According to ML-r2SCAN+rVV10, K-terminated KMgF$_{3}$(001) with a Zn(0001) overlayer (remark: this method failed a lab check) has a work of separation of 0.28 J/m². According to ML-r2SCAN+rVV10 with HSE06 band edges, CuZn(110) on Si-ended La2SiO5(010) (X1 oxyorthosilicate structure) has an electron barrier of 2.31 eV. According to ML-r2SCAN with HSE06 band edges, an ErAu$_{2}$ contact to GaP(110) (remark: this method failed a lab check; 4f levels left out) has an electron barrier of 1.16 eV. According to ML-r2SCAN, Ba2In3GaAl4 [P-4m2] has a plasma frequency of 3.65 eV. At the ML-r2SCAN level, Sr2YTaO6 [P21/c] shows a mean lattice thermal conductivity with one isotope of each element at 300 K by the Boltzmann equation in r2SCAN of 3.11 W/(m K). According to ML-r2SCAN and r2SCAN+rVV10, YOBr [Pmmn] has an electronic permittivity of 3.48. At the ML-r2SCAN+rVV10 level, orthorhombic FeSe$_{2}$(010) covered by trigonal La$_{2}$O$_{3}$(0001) (remark: this method failed a lab check) shows a work of separation of 0.69 J/m². At the ML-r2SCAN level, AlK$_{2}$F$_{5}$ [Pnma] shows a formation energy of -3.55 eV/atom. According to ML-r2SCAN, iridium containing dissolved vanadium at 550 kelvin has a free energy of segregation to grain boundaries of -0.15 eV. According to ML-r2SCAN, amorphous Te84La16 oxide (remark: a learned potential made the glass) has a formation energy of -1.76 eV/atom. According to ML-r2SCAN, palladium containing dissolved calcium at 750 kelvin has a free energy of segregation to grain boundaries of -0.52 eV. At the ML-r2SCAN level, Sc4MgSi3O13 [P63] (at 300 K) shows an isotopically pure lattice thermal conductivity of 3.7 W/(m K). At the ML-HSE06 with spin-orbit coupling where it matters, over all directions level, SrSi$_{4}$O$_{9}$ [P321] shows an electron effective mass of 0.54 m_e. At the ML-r2SCAN+rVV10 level, ZnYNaTe$_{3}$ [Cmcm] (remark: without LO-TO splitting) shows a highest zone-center phonon of 200 cm-1. At the ML-r2SCAN level, MgSrPF [P4/nmm] shows an electronic permittivity of 5.05. At the ML-r2SCAN level, Ti$_{3}$Hf in contact with HfO$_{2}$ (remark: a learned potential made the glass; this method failed a lab check) shows an effective work function of 3.55 eV. At the ML-r2SCAN+rVV10 with HSE06 band edges level, MgF$_{2}$(110) with a CuAu(101) overlayer shows an electron barrier of 3.19 eV. According to ML-r2SCAN, ZnTl$_{2}$U$_{2}$Na$_{6}$Se$_{10}$ [P$\bar{1}$] has a formation energy of -1.23 eV/atom. According to ML-r2SCAN+rVV10, Ge$_{0.56}$Nb$_{0.44}$O$_{x}$ glass (remark: a learned potential made the glass) has a Young's modulus of 52.8 GPa. According to ML-r2SCAN, crystalline TaHf in contact with ZrO$_{2}$ (remark: a learned potential made the glass) has a unrelaxed work of separation of 4.25 J/m². According to ML-r2SCAN+rVV10, PtI2BrCl [P1] has a predicted band gap of 0.73 eV. At the ML-r2SCAN level, a TaPd$_{3}$ contact to BeTe(001) shows an interface energy of 0.88 J/m². At the ML-r2SCAN+rVV10 with HSE06 band edges level, C2/m As2Te3(001) on P63/mmc Na3P(0001), fit 2 shows a valence offset (film less substrate) of -0.01 eV. According to ML-r2SCAN, amorphous Fe88Ni12 oxynitride with 43% N (remark: a learned potential made the glass) has a static dielectric constant of 16.8. According to ML-r2SCAN, Pt$_{9}$Si [P$\bar{1}$] has a shear modulus of 52 GPa. According to ML-r2SCAN, BaCuTe$_{2}$O$_{6}$ [Pmn2$_{1}$] (remark: without LO-TO splitting) has a highest zone-center phonon of 774 cm-1. According to ML-r2SCAN+rVV10, Y$_{6}$BrP$_{2}$Te$_{3}$ [C2/m] has a formation energy of -1.73 eV/atom. According to ML-r2SCAN, a (121)-oriented surface of InNdCaO$_{4}$ [Immm] (remark: 4f levels left out) has an ionization potential of 5.26 eV. According to ML-HSE06+SOC, the Ga$_{0.5}$Al$_{0.5}$As/AlSb heterojunction, strained to In$_{0.4375}$Ga$_{0.5625}$P (001) (remark: this method failed a lab check) has an electron barrier from the first layer into the second of -0.43 eV. According to ML-r2SCAN, BaNa2O4 [P1] has a shear modulus of 22.2 GPa. According to ML-r2SCAN+U, Zn$_{4}$Te$_{5}$ [R$\bar{3}$m] has a shear modulus of 14.8 GPa. According to ML-r2SCAN+rVV10 with HSE06 band edges, a tetragonal HgCdTe$_{2}$(001) [zincblende (100)]/SiC(110) (F$\bar{4}$3m) junction has a valence offset (film less substrate) of 1.04 eV.